Estimates, from a fitted model

For each compound: ML-estimated bulk modulus [GPa]; ML-estimated melting point [kelvin]; ML-estimated highest zone-centre phonon frequency [cm-1]; ML-estimated formation enthalpy [eV/atom]; ML-estimated rigidity modulus [GPa]
Al2Fe12Ge2C3 182, 1500, 641, -0.14, 90
LuNi0.93Co0.07Sb 107, 1700, 206, -0.89, 62
Hf-Sc compound Hf₀.₂Sc₀.₈ 62, 1700, 205, -0.11, 33
Sn2HF7 (space group P21/c) 20.7, 450, 1419, -2.30, 11
CoB₂S₄ 83, 1300, 791, -0.59, 49
samarium zinc fluoride Sm₃ZnF₁₁ 89, 1300, 536, -3.99, 38
CaZnAsF 66, 1500, 320, -2.00, 34
Pt-Rh compound PtRh₃ 271, 2100, 225, -0.02, 130
BO 43.1, 1000, 1528, -2.08, 41
ytterbium hafnium oxide Yb₂Hf₂O₇ 187, 2600, 751, -3.79, 100
platinum sulfide Pt₁₇S₁₈ 132, 1600, 467, -0.42, 36
LiCr(SiS₃)₂ 40.8, 1200, 611, -0.98, 23
Ba₃Sr₂B₂S₈ 39.5, 1500, 829, -1.83, 22
praseodymium indium oxide PrIn₄O₂ 70, 1100, 354, -1.37, 29
Gd2Si4N6C 160, 2200, 1085, -1.40, 110
Ca3Ga2S6 48.0, 1300, 417, -1.71, 22
Al₂Si₀.₉₃₅O₃.₀₅F₂.₉₅H₀.₄₀₈ (space group Pnma, No. 62) 119, 1300, 1439, -3.42, 80
titanium iron carbide Ti₀.₉₅Fe₀.₀₅C₀.₉₁ 241, 3000, 640, -0.93, 190
Zr-Ni-Sn compound Zr₁.₄₇Ni₂Sn₁.₅₃ 140, 1600, 261, -0.65, 69
Ti-Pt-Cu compound TiPt₁.₈Cu₀.₂ 216, 1900, 236, -0.80, 90
ordered Rb₀.₅Cs₀.₅F₂ 18.1, 560, 509, -2.01, 6.3
Yb-Be compound Yb₀.₉₄Be₀.₀₆ 18.3, 970, 191, -0.01, 11
Cd₁₀As₆H₂O₂₆ 83, 1300, 1397, -1.50, 28
Sr₂CaCu₂(BiS₄)₂ 51, 1200, 322, -1.18, 27